Surrogate-model predictions for real and hypothetical materials:

According to ML-r²SCAN+rVV10, Cu9ZnTa3LaSbSe15 (space group #6) (remark: without LO-TO splitting) has a highest zone-center phonon of 295 cm-1.
At the ML-r²SCAN+U level, CoNbO4 (space group P2/c) (remark: without LO-TO splitting) shows a highest zone-center phonon of 826 cm-1.
At the ML-DFT (r2SCAN) level, La2AlN3 (space group C2/c) (remark: without LO-TO splitting) shows a highest zone-center phonon of 826 cm-1.
At the ML-DFT (r2SCAN) level, Co4AsIrPt5 (space group #140) (remark: without LO-TO splitting) shows a highest zone-center phonon of 268 cm-1.
According to ML-DFT (r2SCAN), Na3Mg4Sb3Ir2 (space group #38) (remark: without LO-TO splitting) has a highest zone-center phonon of 303 cm-1.
At the ML-DFT (r2SCAN) level, NiFe27Ti9BaGe13 (space group #198) (remark: without LO-TO splitting) shows a highest zone-center phonon of 332 cm-1.
According to ML-DFT (r2SCAN), intermetallic Ti3Rh4Bi4 (space group #61) (remark: without LO-TO splitting) has a highest zone-center phonon of 262 cm-1.
At the ML-r²SCAN+rVV10 level, La6Se5S (space group #12) (remark: without LO-TO splitting) shows a highest zone-center phonon of 226 cm-1.
According to ML-r²SCAN+rVV10, C13H15IO4 (space group C2/m) (remark: without LO-TO splitting) has a highest zone-center phonon of 3259 cm-1.
At the ML-DFT (r2SCAN) level, D0a Cu3Ti (remark: without LO-TO splitting) shows a highest zone-center phonon of 274 cm-1.
According to ML-DFT (r2SCAN), strontium cerium selenide (SrCeSe3) (space group #62) (remark: without LO-TO splitting) has a highest zone-center phonon of 219 cm-1.
According to ML-DFT (r2SCAN), Bi2Zn2GeO7 (space group P-1) (remark: without LO-TO splitting) has a highest zone-center phonon of 778 cm-1.
According to ML-DFT (r2SCAN), scandium silicide (Sc5Si3) (space group #140) (remark: without LO-TO splitting) has a highest zone-center phonon of 379 cm-1.
At the ML-DFT (r2SCAN) level, calcium thorium phosphate (space group #4) (remark: without LO-TO splitting) shows a highest zone-center phonon of 1127 cm-1.
At the ML-r²SCAN+U level, SnIO3 (space group P-1) (remark: without LO-TO splitting) shows a highest zone-center phonon of 720 cm-1.
At the ML-DFT (r2SCAN) level, Sr2RbBiO6 (space group P21/c) (remark: without LO-TO splitting) shows a highest zone-center phonon of 669 cm-1.
At the ML-r²SCAN+rVV10 level, Ca2Sr2GeO5 (space group #5) (remark: without LO-TO splitting) shows a highest zone-center phonon of 626 cm-1.
According to ML-r²SCAN+rVV10, BeK6SiN12O12 (space group #14) (remark: without LO-TO splitting) has a highest zone-center phonon of 1703 cm-1.
According to ML-r²SCAN+rVV10, Ge3Rh2Se3 (space group #148) (remark: without LO-TO splitting) has a highest zone-center phonon of 291 cm-1.
At the ML-DFT (r2SCAN) level, ordered Ti0.875Hf0.125N (space group #225) (remark: without LO-TO splitting) shows a highest zone-center phonon of 627 cm-1.
According to ML-r²SCAN+rVV10, C3H14F5N (space group P-1) (remark: without LO-TO splitting) has a highest zone-center phonon of 3426 cm-1.
According to ML-DFT (r2SCAN), NiFeCrO4 (space group Imma) (remark: without LO-TO splitting) has a highest zone-center phonon of 678 cm-1.
At the ML-DFT (r2SCAN) level, Ga2Zn4Te6S (space group #127) (remark: without LO-TO splitting) shows a highest zone-center phonon of 306 cm-1.
At the ML-PBE0 level, radium strontium calcium oxide (RaSr7Ca4O12) (space group #147) (remark: without LO-TO splitting) shows a highest zone-center phonon of 505 cm-1.